# A fitted model's guesses for real and hypothetical materials (not first-principles results)

the Ta2AlC/diamond(100) contact was studied in ML-r2SCAN with HSE06 band edges (remark: this method failed a lab check), where its Φ_Bn equals 3.91 eV.